Machine-learning estimates, not calculations

AlB2-type ThNi2(10-10)/rhombohedral Ti2O3(11-20) junction
functional: ML-r²SCAN+rVV10
work of interfacial separation: 2.37 J/m^2

hexagonal ZrNi3(0001)/fcc Cu(100) junction
functional: ML-r²SCAN+rVV10
work of interfacial separation: 3.64 J/m^2

I4/mmm VNi3(112) on Fm-3m BaF2(111)
functional: ML-r²SCAN+rVV10
remark: this method failed a lab check: work of separation
work of interfacial separation: 0.8 J/m^2

tetragonal Y2BiO2(101)/Td-WTe2(001) junction
functional: ML-r²SCAN+rVV10
work of interfacial separation: 0.65 J/m^2

α-Pt2Si(100)/hexagonal CaP(10-10) junction
functional: ML-r²SCAN+rVV10
remark: this method failed a lab check: work of separation
work of interfacial separation: 2.33 J/m^2

CsCl-type NdZn(110)/tetragonal TaO2(100) junction
functional: ML-r²SCAN+rVV10
work of interfacial separation: 1.76 J/m^2

rhombohedral LaCuO3(11-20)/orthorhombic Cs2Se3(010) junction
functional: ML-r²SCAN+rVV10
remark: this method failed a lab check: work of separation
work of interfacial separation: 0.51 J/m^2

rutile RuO2(100)/hexagonal Pt2Ge(10-10) junction
functional: ML-r²SCAN+rVV10
work of interfacial separation: 1.7 J/m^2

Pm-3m ScPt3(111) on I4/mcm Mo5Si3(101)
functional: ML-r²SCAN+rVV10
work of interfacial separation: 4.11 J/m^2

orthorhombic Pd3B(001)/cubic LaSb(100) junction
functional: ML-r²SCAN+rVV10
work of interfacial separation: 1.95 J/m^2

orthorhombic Sb2S3(100)/CdSb-type ZnAs(010) junction
functional: ML-r²SCAN+rVV10
work of interfacial separation: 0.31 J/m^2

orthorhombic Rb2P3(001)/SiC(110) [F-43m] junction
functional: ML-r²SCAN+rVV10
work of interfacial separation: 0.53 J/m^2

hexagonal TaB2(0001)/tetragonal CoPt(100) junction
functional: ML-r²SCAN+rVV10
work of interfacial separation: 5.85 J/m^2

tetragonal YB4(100)/hexagonal Zr5Ge3(0001) junction
functional: ML-r²SCAN+rVV10
work of interfacial separation: 3.27 J/m^2

rhombohedral Y2C(0001)/cubic SrN2O6(111) junction
functional: ML-r²SCAN+rVV10
remark: this method failed a lab check: work of separation
work of interfacial separation: 4.03 J/m^2

WC-type MoP(10-10)/tetragonal K2PtCl4(001) junction
functional: ML-r²SCAN+rVV10
remark: this method failed a lab check: work of separation
work of interfacial separation: 0.25 J/m^2

cubic YZn(110)/orthorhombic Ir2Si(100) junction
functional: ML-r²SCAN+rVV10
work of interfacial separation: 4.34 J/m^2

hcp Os(10-11)/cubic BAs(110) junction
functional: ML-r²SCAN+rVV10
remark: this method failed a lab check: work of separation
work of interfacial separation: 3.45 J/m^2

fcc Ag(100)/tetragonal Sn(101) junction
functional: ML-r²SCAN+rVV10
work of interfacial separation: 1.57 J/m^2

C15 YPt2(111)/hexagonal Dy(0001) junction
functional: ML-r²SCAN+rVV10
work of interfacial separation: 3.52 J/m^2

cubic MgAu(100)/orthorhombic BaSiO3(001) junction
functional: ML-r²SCAN+rVV10
remark: this method failed a lab check: work of separation
work of interfacial separation: 0.71 J/m^2

ferroelectric orthorhombic ZrO2(100)/aragonite-type NdBO3(101) junction
functional: ML-r²SCAN+rVV10
work of interfacial separation: 1.66 J/m^2

orthorhombic TlF(100)/hexagonal WS2(0001) junction
functional: ML-r²SCAN+rVV10
work of interfacial separation: 0.26 J/m^2

fluorite CaF2(111)/trigonal MgAl2C2(10-11) junction
functional: ML-r²SCAN+rVV10
work of interfacial separation: 0.84 J/m^2